formula & symmetry & theory & density [g/cm³] \\
\hline
PbPtP$_2$O$_8$ & C2/m & ML-r2SCAN & 6.18 \\
Pd$_3$Ru$_2$ & R$\bar{3}$m & ML-r2SCAN & 12.1 \\
Al$_2$Ni$_4$La$_2$Ca & C2/m & ML-r2SCAN & 5.75 \\
Zn$_5$Pd$_5$La$_2$ & Pmmm & ML-r2SCAN & 8.73 \\
Tl₃GePO₆ & Pc, no. 7 & ML-r2SCAN & 6.80 \\
Sn$_3$Sc$_2$Y$_3$ & P$\bar{6}$2m & ML-r2SCAN & 5.61 \\
MgSrSi$_2$O$_6$ & C2/c & ML-HSEsol & 3.77 \\
MoNb$_6$Ta$_3$ & P2$_1$/m & ML-r2SCAN & 11.2 \\